Q: What does ML-r2SCAN give for Y2Ge2O7 (010) (space group P2_1/c) (from the bulk band edges)?
A: The ionization potential is 7.46 eV.

Q: What does ML-r2SCAN give for TcSi on amorphous Al2O3 (remark: a learned potential made the glass)?
A: The unrelaxed work of separation is 1.11 J/m^2.

Q: What does ML-r2SCAN give for CaTi2F10 (space group C2/c)?
A: The shear modulus G is 16.3 GPa.

Task: estimate the ML-r²SCAN+rVV10 result for a-Ga-B-O-N (cation ratio Ga:B = 68:32, N/(N+O) = 0.1) (remark: a learned potential made the glass).
Answer: formation energy relative to the pure elements -1.99 eV per atom

Task: estimate the ML-r²SCAN+rVV10 result for InSi2NiTeIr2 (space group P1) (remark: without LO-TO splitting).
Answer: ω_max(Γ) 442 cm-1

Task: estimate the ML model of a dielectric-dependent hybrid + spin-orbit coupling result for LaGa0.25Y0.75O3/SrHfO3 on La0.5Bi0.5AlO3(001) (remark: this method failed a lab check).
Answer: electron barrier from LaGa0.25Y0.75O3 into SrHfO3 -0.63 eV

Q: What does ML-r2SCAN give for Ag3Au4 (space group Immm)?
A: The shear modulus G is 26.8 GPa.

Task: estimate the ML-r²SCAN with HSE06 band edges result for an AuGa2/Si (111) stack, with interfacial Hf (remark: this method failed a lab check).
Answer: n-type Schottky barrier 0.47 eV

Task: estimate the ML-r²SCAN+U result for Ti4SiO6 (space group Pnma).
Answer: shear modulus G 90 GPa

Q: What does ML-r²SCAN+rVV10 give for PtTiSe4 (110) (space group P4_122)?
A: The ionization potential is 5.50 eV.

Task: estimate the ML model of a dielectric-dependent hybrid + spin-orbit coupling result for the LaScO3/SrTi0.25Ge0.75O3 heterojunction (substrate: LaScO3(001)) (remark: this method failed a lab check).
Answer: electron barrier from LaScO3 into SrTi0.25Ge0.75O3 -2.35 eV

Q: What does ML-PBEsol + spin-orbit coupling give for ScIr3C2 (space group P6/mmm)?
A: The bulk resistivity at room temperature is 56 micro-ohm cm.

Task: estimate the ML-r2SCAN result for a neutral Ru vacancy in KBaRuH6 (space group I-4m2) (Ru-rich).
Answer: defect formation enthalpy ΔH_f 1.34 eV

Task: estimate the ML-r²SCAN+rVV10 result for amorphous Zn82Sn18 oxide (remark: a learned potential made the glass).
Answer: formation energy relative to the pure elements -1.60 eV per atom

Q: What does ML-HSE06 on a learned potential's paths give for Ba migration by the vacancy mechanism in BaGe2O5 (space group C2/m) (charge: 2, path: the easiest)?
A: The diffusion barrier is 2.40 eV.

Task: estimate the ML-r2SCAN result for LiY2Hf2Se8 (001) (space group I4/mmm).
Answer: vacuum work function 5.90 eV

Task: estimate the ML-r2SCAN result for a-W–B–N (48 at.% W, 34 at.% B and 18 at.% N) (remark: a learned potential made the glass).
Answer: volumetric mass density 13.99 g cm⁻³

Task: estimate the ML-r²SCAN+rVV10 with HSE06 band edges result for the Os (0001)/ML GeSe contact (remark: this method failed a lab check).
Answer: n-type Schottky barrier 0.86 eV

Task: estimate the ML-r²SCAN+rVV10 result for Pb (001) in contact with Li2O (110) (antifluorite type) (remark: this method failed a lab check).
Answer: W_sep 0.48 J/m^2

Task: estimate the ML-r²SCAN with HSE06 band edges result for a PdBi2/GaN (0001) stack (remark: this method failed a lab check).
Answer: n-type Schottky barrier 0.71 eV

Task: estimate the ML-r2SCAN result for the (301) surface of TbNi2Ge2 (space group I4/mmm).
Answer: r2SCAN E_ad(CO) -1.62 eV

Task: estimate the ML-r²SCAN+rVV10 with HSE06 band edges result for the SiC (110) [F-43m]/LiF (100) [Fm-3m] heterointerface, coincidence cell 2.
Answer: hole barrier from SiC into LiF 5.26 eV

Q: What does ML-DD-RSH-CAM give for W on Ta's site in Ba4Ta2O9 (space group P63/m) (remark: further charges may be stable)?
A: The (+/0) CTL above the VBM is 5.08 eV.

Task: estimate the ML-r2SCAN result for Na2Mg3Te4 (space group Pm) (at 300 K).
Answer: κ_lat without phonon-isotope scattering 0.77 W m-1 K-1